Estimates for ideal, clean interfaces

With ML-predicted r2SCAN+rVV10, we obtain for 3C-Ag(111) on a B1 LiF(100) substrate (remark: this method failed a lab check: work of separation) an ideal work of separation (W_sep) of 0.33 J/m2. With ML-predicted r2SCAN+rVV10, we obtain for tetragonal TiAl(001) on an orthorhombic FeP2(001) substrate (remark: this method failed a lab check: work of separation) an ideal work of separation (W_sep) of 4.85 J/m2. With ML-predicted r2SCAN+rVV10, we obtain for Im-3m Ta(110) on P63/mmc CuScO2(10-10) (remark: this method failed a lab check: work of separation) an ideal work of separation (W_sep) of 2.17 J/m2. Calculations on orthorhombic Pt3Ge2(001) on a wurtzite-stannite Cu2CdSiS4(010) substrate with ML-predicted r2SCAN+rVV10 (remark: this method failed a lab check: work of separation) yield an ideal work of separation (W_sep) of 0.59 J/m2.